Be₄AlC₂HS in P6₃mc, (11-20) facet
functional: ML-r2SCAN
ionization energy: 4.84 eV

UPt2O7(TeO3) in P-1, (10-1) surface
functional: ML-r²SCAN+rVV10
ionization energy: 7.18 eV

Ba₂CuO₃ in Immm, (110) facet
functional: ML-r²SCAN+rVV10
ionization energy: 3.34 eV

LiRaBS₃ in P2₁/c, (100) facet
functional: ML-r²SCAN+rVV10
ionization energy: 5.20 eV

Tl2YScS4 in P2/m, (001) surface
functional: ML-r²SCAN+rVV10
ionization energy: 4.45 eV

Na₈Bi₂Se in Immm, (012) facet
functional: ML-r2SCAN
ionization energy: 2.71 eV

SO2 in P21/c, (10-1) surface
functional: ML-r²SCAN+D4
ionization energy: 7.83 eV

Sc₃TaAgAuO₈ in P1, (10-1) facet
functional: ML-r2SCAN
ionization energy: 5.57 eV